Calculated results with some random noise added

| Compound | Space group | Case | Functional | Remark | Result |
|---|---|---|---|---|---|
| HfSiO4 | I41/amd | B on Si's site next to P on Si's site | approximate HSE06 | - | E_bind (positive = bound) for (B_{Si}–P_{Si})[0] from B_{Si}[-] + P_{Si}[+] 0.04 eV |
| 3C-SiC | - | N_{C}–P_{Si} | approximate HSE06 | - | E_bind (positive = bound) for (N_{C}–P_{Si})[2+] from N_{C}[+] + P_{Si}[+] -1.34 eV |
| baddeleyite (ZrO₂) | - | Mg_{Zr}–Sr_{Zr} | approximate HSE06 | - | E_bind (positive = bound) for Fermi energy at mid-gap -0.58 eV |
| BN | F-43m | Be on B's site next to a vacancy of N | approximate HSE06 | Be_B–v_N(-2) has rearranged away from the named sites; v_N can rearrange into a lower defect | E_bind (positive = bound) for (Be_{B}–V_{N})[2-] from Be_{B}[-] + V_{N}[-] -0.1 eV |
| ferroelectric orthorhombic HfO₂ | - | Zr_{Hf}–Hᵢ | approximate HSE06 | - | E_bind (positive = bound) for (Zr_{Hf}–Hᵢ)[+] from Zr_{Hf}[0] + Hᵢ[+] 0.3 eV |
| C | Fd3̄m, no. 227 | P_{C}–V_{C} | approximate HSE06 | - | E_bind (positive = bound) for neutral defects 7.81 eV |
| bixbyite In2O3 | Ia-3 | Zn on In's site next to Zn on In's site | approximate HSE06 | the host may rearrange around Zn_In–Zn_In(+2); the host may rearrange around Zn_In(+1) | E_bind (positive = bound) for Fermi level at the host's own trapped hole's level 1.09 eV |
| corundum (Al₂O₃) | - | Mg_{Al}–Mg_{Al} | approximate HSE06 | - | E_bind (positive = bound) for (Mg_{Al}–Mg_{Al})[-] from Mg_{Al}[-] + Mg_{Al}[0] 0.36 eV |